Estimates, from a fitted model

# ML-estimated Young modulus [GPa]
Sc0.5Dy1.5Si2O7, 180
Yb3Si2, 80
FeC2, 300
Hf0.6Er0.4Au2, 130
NiN6, 47
HfPtWC3, 310
Ti0.7W0.3C, 519
Fe2TeSe2N2O7, 57
CrCoPt, 270
SiC1.017Ge0.006B0.009 (P63mc, hexagonal), 420
TaFeNb, 230
Y2GeO, 140
Hf0.04Ta0.96Ni (Fm-3m, cubic), 210
Ta0.33Fe0.22Zn0.0135Al0.4365, 260
Zn8Ge5 (I-43m, cubic), 90
HfTaTiNbVGe5, 240
BaCu3Hf4O12, 230
Ti0.08Nb0.92C, 480
HfGeS4, 61
Ti3Si0.2Ge0.8C2, 320
BeP, 200
Al9.23Ni2.98S0.02Yb, 180
Ag5Se6N6 (C2/m, monoclinic), 27
Hf(WSe4)2, 36